cubic LaSe(100) deposited on D03 LaMg3(111) by ML-r2SCAN+rVV10 (remark: this method failed a lab check) => interfacial work of separation 1.2 J/m2